Estimated by a model fitted to DFT

cubic NaCl(100) with a tetragonal ZnGeP₂(100) overlayer by ML-predicted r2SCAN+rVV10 -> work of separation 0.3 J/m²